formula; space group; case; theory; remark; result
YMgCo2Ni2; Imm2; (101) surface; ML-r2SCAN meta-GGA; -; adsorption energy of HCOO by r2SCAN -3.60 eV
SiS2; P21/c; silicon antisite on the sulfur site (Si(S)); ML-DD-RSH-CAM; further charges may be stable; transition level above valence band (+1/0) 1.86 eV
ordered Mg0.2Zn0.8Se; Pm; -; ML-r2SCAN meta-GGA; -; predicted band gap 2.09 eV
non-crystalline Te-Co-Sr-Se (33 at.% Co, 22 at.% Sr and 10 at.% Se, balance Te); -; -; ML-r2SCAN with HSE06's shift; "a learned potential made the glass; this method failed a lab check"; predicted Tauc gap 1.69 eV